Surrogate-model predictions

## Sb(0001) on top of YVO$_{4}$(110)
estimated r2SCAN+rVV10 results
remark: this method failed a lab check: a work of adhesion's change between two substrates
work of separation: 0.28 J/m²

## BaSnF6(11-20) covered by hexagonal La(0001)
estimated r2SCAN+rVV10 results
remark: this method failed a lab check: work of separation
work of separation: 3.41 J/m²

## hexagonal ScB$_{2}$(11-20)/cubic LaRu$_{2}$(100) junction
estimated r2SCAN+rVV10 results
work of separation: 4.22 J/m²

## hexagonal Ti(0001)/face-centered cubic Au(110) junction
estimated r2SCAN+rVV10 results
work of separation: 4.06 J/m²

## Pnnm CrB4(101) on P4/nmm CaHBr(001)
estimated r2SCAN+rVV10 results
remark: this method failed a lab check: work of separation
work of separation: 0.44 J/m²

## monoclinic Ti$_{8}$Se$_{3}$(20-1)/hexagonal LiPd(10-10) junction
estimated r2SCAN+rVV10 results
work of separation: 3.82 J/m²

## Cmcm ScSi(001) on P-6m2 NbN(10-11)
estimated r2SCAN+rVV10 results
work of separation: 2.63 J/m²

## cubic ZrN(100)/cubic In$_{2}$O$_{3}$(100) junction
estimated r2SCAN+rVV10 results
remark: this method failed a lab check: work of separation
work of separation: 2.01 J/m²

## monoclinic Sr$_{2}$Ru$_{3}$O$_{10}$(10-1)/orthorhombic Cs$_{2}$S$_{3}$(010) junction
estimated r2SCAN+rVV10 results
remark: this method failed a lab check: work of separation
work of separation: 0.63 J/m²

## P63mc GaN(0001)A on 6H SiC(0001)A
estimated r2SCAN+rVV10 results
work of separation: 4.28 J/m²

## orthorhombic MgB$_{4}$(100)/cubic InP(111)B junction
estimated r2SCAN+rVV10 results
work of separation: 1.26 J/m²

## D0a Cu$_{3}$Al(100)/hexagonal PbI$_{2}$(0001) [4H polytype] junction
estimated r2SCAN+rVV10 results
remark: this method failed a lab check: work of separation
work of separation: 0.31 J/m²

## orthorhombic Cr$_{3}$C$_{2}$(001)/CsCl-type PrMg(100) junction
estimated r2SCAN+rVV10 results
work of separation: 3.44 J/m²

## β-DyH$_{2}$(111)/rhombohedral KErS$_{2}$(10-14) junction
estimated r2SCAN+rVV10 results
remark: this method failed a lab check: work of separation
work of separation: 0.95 J/m²

## MgCu2-type ScNi$_{2}$(100)/trigonal SiTe$_{2}$(0001) junction
estimated r2SCAN+rVV10 results
work of separation: 2.64 J/m²

## tetragonal TaO$_{2}$(100)/cubic perovskite RbGeI$_{3}$(110) junction
estimated r2SCAN+rVV10 results
remark: this method failed a lab check: work of separation
work of separation: 0.39 J/m²

## I4/mcm Mo5Si3(100) on I-42d SiO2(001)
estimated r2SCAN+rVV10 results
remark: this method failed a lab check: work of separation
work of separation: 2.26 J/m²

## Pmmn Cu3Al(100) on I4/mmm Li2CN2(101)
estimated r2SCAN+rVV10 results
remark: this method failed a lab check: work of separation
work of separation: 0.49 J/m²

## hexagonal Ta$_{4}$AlC$_{3}$(0001)/ε-Ni$_{3}$N(0001) junction
estimated r2SCAN+rVV10 results
work of separation: 5.28 J/m²

## Fd-3m SrPd2(111) on P63/mmc Co(0001)
estimated r2SCAN+rVV10 results
work of separation: 2.07 J/m²

## tetragonal TiAl$_{3}$(112)/CsCl-type TiRe(100) junction
estimated r2SCAN+rVV10 results
work of separation: 4.56 J/m²

## Pm-3m NiAl(110) on F-43m NiMnSb(111)
estimated r2SCAN+rVV10 results
work of separation: 2.91 J/m²

## Pm-3m RuAl(110) on Pca21 PtGeSe(010)
estimated r2SCAN+rVV10 results
remark: this method failed a lab check: work of separation
work of separation: 1.93 J/m²

## Au(111) on top of ZnF$_{2}$(110)
estimated r2SCAN+rVV10 results
remark: this method failed a lab check: a work of adhesion's change between two substrates
work of separation: 0.47 J/m²

## cubic Mo$_{3}$Ge(110)/cubic ZrO$_{2}$(110) junction
estimated r2SCAN+rVV10 results
remark: this method failed a lab check: work of separation
work of separation: 2.27 J/m²

## cubic YbHg(110)/rhombohedral Sr$_{2}$NI(10-14) junction
estimated r2SCAN+rVV10 results
remark: this method failed a lab check: work of separation
work of separation: 0.96 J/m²

## P63mc BeO(11-20) on Fm-3m CaF2(110)
estimated r2SCAN+rVV10 results
work of separation: 0.68 J/m²

## I4/mmm Y2BiO2(001) on Pm-3m SrHg(100)
estimated r2SCAN+rVV10 results
work of separation: 2.47 J/m²

## Na(110) on SrO(110) (rock salt structure)
estimated r2SCAN+rVV10 results
remark: this method failed a lab check: a work of adhesion's change between two substrates
work of separation: 0.81 J/m²

## hexagonal HfB$_{2}$(10-11)/tetragonal BaTe$_{3}$(100) junction
estimated r2SCAN+rVV10 results
remark: this method failed a lab check: work of separation
work of separation: 1.76 J/m²

## tetragonal CrO$_{2}$(100)/hexagonal Ru(0001) junction
estimated r2SCAN+rVV10 results
work of separation: 2.02 J/m²

## face-centered cubic Pd(110)/FeB-type ZrGe(001) junction
estimated r2SCAN+rVV10 results
work of separation: 3.66 J/m²